NaSbO₂ (sodium antimonite) (space group No. 72) / ML-r2SCAN+rVV10 / hole effective mass mh* 1.2 m₀
film of CuAu(101) on quartz-structured silica(0001) / ML-r2SCAN+rVV10 (remark: this method failed a lab check) / work of interfacial separation per unit area 0.3 J m-2
CaNaF₃ (space group No. 221) / ML-DFT-r2SCAN / hole effective mass mh* 3 m₀
Au₄MnHf (space group No. 123) / ML-DFT-r2SCAN / incompressibility 147 GPa
Sc2Te3 (space group Fddd), interstitial H, in the growth that favours it most / ML-r2SCAN+rVV10 with HSE06 band edges (remark: further charges may be stable) / midgap formation energy 1.8 eV
LiBa4Pa3O12 (space group Im-3m) / ML-DFT-r2SCAN / static k value 31
I-42d CaGeN2(001) on P-4m2 CdZnTe2(001) [zincblende (100)] / ML-r2SCAN+rVV10 (remark: this method failed a lab check) / interface separation energy 1.3 J m-2
Fm-3m LiF(100) on F-43m InP(100), fit 2 / ML-r2SCAN+rVV10 with HSE06 band edges / valence band lineup (LiF measured from InP) -5.3 eV